Predictions of a model fitted to DFT for known or invented materials

CaSnF₄ (P-1), (131) surface, from the bulk band edges by ML-r²SCAN -> ionisation energy 5.9 eV
Gd₇BiNb₈O₃₂ (C2), (221) surface, from the bulk band edges by ML-r2SCAN+U -> ionisation energy 7.0 eV
Be₂GeON₂ (Cmc2₁), (010) surface, from the bulk band edges by ML-HSE -> ionisation energy 7.1 eV
La3In5S12 (P21/m), (001) surface, from the bulk band edges by ML-HSE -> ionisation energy 6.6 eV